# A fitted model's guesses for known or invented materials (not first-principles results)

[ML-r²SCAN+U] clinopyroxene NaCrGe₂O₆, (221̄) facet: γ_surf = 1.17 J/m2